# Predictions of a model fitted to DFT for possibly hypothetical materials (not calculations)

Calculations on an In0.125Al0.125Ga0.75As0.4375Sb0.5625/ZnS1−xTex (x = 0.6875) heterostructure grown on InP(001) with ML-HSE06 with spin–orbit coupling (remark: this method failed a lab check) yield an electron barrier from In0.125Al0.125Ga0.75As0.4375Sb0.5625 into ZnS0.3125Te0.6875 of 0.3 eV.

Calculations on a (010) slab of CaMg2MoN4 (space group Pmn21, no. 31) with ML-r2SCAN meta-GGA yield a VBM depth below vacuum of 4.5 eV.

Calculations on Ta4SiNiGe3 (space group P312, no. 149) with ML-r2SCAN meta-GGA yield a rigidity modulus of 109 GPa.

Calculations on Mn2IrSbO6 (space group P21/c, no. 14) (at T = 300 K) with ML-r2SCAN+U yield an isotopically pure lattice thermal conductivity of 3 W/mK.